Values estimated by a neural network (not simulated directly)

ML-r2SCAN+rVV10 predicts that melt-quenched amorphous In₁₉Ge₃₀Te₅₁ (at.%) (remark: a learned potential made the glass) has a Young's modulus of 29.7 GPa.
ML-r2SCAN+rVV10 gives melt-quenched amorphous HfO₂–Y₂O₃–SiO₂ (90.5 mol% HfO₂, 5.3 mol% Y₂O₃, 4.2 mol% SiO₂) (remark: a learned potential made the glass) a Young's modulus of 144 GPa.